Surrogate-model predictions

Task: estimate the ML-estimated HSE06 result for the F–Co complex (F_i–Co_i) in 4H-CSi.
Answer: pair binding energy ((Co_i-F_i)•• from Co_i• + F_i•, positive = bound) 0.41 eV

Task: estimate the ML-predicted HSE06 result for Fe migration by the interstitial mechanism in Si (space group Fd-3m) (diamond-cubic, charge +3).
Answer: migration barrier 0.97 eV

Task: estimate the ML-estimated HSE06 result for the Mn–La complex (Mn_i–La_Hf) in monoclinic HfO2 (remark: shallow levels aren't counted).
Answer: trap level E_t − E_v (+2/+1) 2.21 eV